lanthanum palladium sulfide La2PdS5 (Pc, No. 7) by ML-GW (G0W0 from r2SCAN) → predicted band gap 1.08 eV
strontium cadmium chloride SrCd3Cl8 (R-3m, No. 166) by ML-HSE06 → predicted band gap 4.94 eV
yttrium indium oxide Y4In2O9 (P21/c, No. 14) by ML-HSE06 → predicted band gap 4.23 eV
AgVTcWO8 (P21/c, No. 14) by ML-HSE06 → predicted band gap 2.13 eV
Sr2GaAsTe5 (Cmc21, No. 36) by ML-HSE06 → predicted band gap 1.18 eV
calcium platinum oxide Ca2Pt3O8 (C2/m, No. 12) by ML-DD-r2SCANH with spin-orbit coupling → predicted band gap 3.44 eV
Mn7H6AuCl3O2 (Cc) by ML-HSE06 → predicted band gap 2.50 eV
Au5BO4 (Imma, No. 74) by ML-HSE06 → predicted band gap 0.57 eV